Rough figures, taken from calculations and perturbed at random.

Q: What is the approximate r2SCAN+rVV10 with HSE06 band edges ΔE_c (La2O3 relative to CaSb2O6) for the La2O3(0001) (P-3m1)/CaSb2O6(11-20) (P-31m) interface? A: about 1.26 eV.
With the approximate r2SCAN functional, the E_bind (positive means attraction) for Mg(Hf)^0 + Y(Hf)^-1 ⇌ (Mg(Hf)–Y(Hf))^-1 for the (Y(Hf) + Mg(Hf)) complex in ferroelectric orthorhombic HfO2 (remark: the host may rearrange around Mg_Hf(0)) works out to 1.18 eV.
What does approximate r2SCAN give for the E(interstitial in Si interior) − E(main interface site) of interstitial sodium at the interface of Si0.75Ge0.25 grown on (001)-oriented silicon (1.69×10¹⁴ per cm²) (remark: the alloy is an ordered stand-in)? 0.15 eV.
Property: (+3/+1) CTL above the VBM; system: the (v(O) + Y(Sn)) complex in α-SnO (remark: Y_Sn–v_O(+3) has rearranged away from the named sites; Y_Sn–v_O(+1) has rearranged away from the named sites); approximate HSE06 value: about 0.1 eV.
If you need the shift of the VBO and CBO (In0.5Al0.5As − In0.5Ga0.5As) for substitutional Sc on the Al, Ga or In site at the In0.5Al0.5As/In0.5Ga0.5As(001) heterointerface (1.44×10¹⁴ per cm²), approximate HSE06 gives about -0.01 eV.
We consider interstitial bromine at the interface of GaAs grown on (110)-oriented germanium (1.46×10¹⁴ per cm²) (remark: another sort of site lies lower), for which the approximate r2SCAN interface segregation energy E_seg with respect to bulk Ge is about -0.3 eV.
Within approximate HSE06, the (0/−4) CTL below the CBM for the (v(Al) + Sr(La)) complex in rhombohedral LaAlO3 (R-3c) (remark: the host may rearrange around Sr_La–v_Al(0)) comes to 3.61 eV.
Evaluating the E_bind (positive means attraction) for P(Si)^-1 + v(N)^-2 ⇌ (P(Si)–v(N))^-3 for the (v(N) + P(Si)) complex in β-Si3N4 (remark: P_Si–v_N can rearrange into a lower defect) with approximate HSE06 gives 3.1 eV.
The value we adopt for the approximate r2SCAN+rVV10 with HSE06 band edges electron injection barrier of Pd3P2S8(0001) (P-3m1) covered by Ti2AlN(0001) (P63/mmc) (remark: this method failed a lab check: a barrier's change between two metals on one substrate) is about 1.0 eV.
System: the (La(Al) + F(O)) complex in α-Al2O3; functional: approximate HSE06; E_bind (positive means attraction) for neutral defects: 1.97 eV.
With approximate HSE06, the E_bind (positive means attraction) for neutral defects for Al on Ga's site next to As on N's site in wurtzite GaN (P63mc) is about -0.47 eV.
